At the ML-DFT-r2SCAN level, GdAl7Nb8O32 (space group Pm) (remark: without LO-TO splitting) shows a maximum zone-center phonon frequency (no LO-TO splitting) of 941 cm^-1.

According to ML-DFT-r2SCAN, CaReCl6 (space group No. 148) has an estimated electronic band gap of 1.89 eV.

According to ML-DFT-r2SCAN, BaCaCr2O8 (space group No. 164) has a compression modulus of 55 GPa.

At the ML-HSE06 with spin–orbit coupling level, the Ga0.4375Al0.5625N/In0.125Al0.4375Ga0.4375N interface grown on Al0.1875Ga0.8125N(0001) (remark: this method failed a lab check) shows a VBO (first layer relative to the second layer) of -0.25 eV.

According to an ML model of a dielectric-dependent hybrid with spin–orbit coupling, the PbHfO3/LaSc0.75Ga0.25O3 interface grown on Ba0.5Ca0.5Hf0.75Ge0.25O3(001) (remark: this method failed a lab check) has a VBO (first layer relative to the second layer) of 0.78 eV.

According to ML-r2SCAN+rVV10 with HSE06 band edges, the P63mc AlN(0001)A/R-3m RbHoSe2(10-14) interface (remark: 4f levels left out) has a VBO (film relative to the substrate) of -1.35 eV.

At the ML-r2SCAN+rVV10 level, bilayer GaSnTe (remark: this method failed a lab check) shows an energy per unit area required to separate the layers of 0.243 J/m^2.

According to ML-DFT-r2SCAN, TiZn2 on InGaP2(110) has an areal energy density of the interface of 0.33 J/m^2.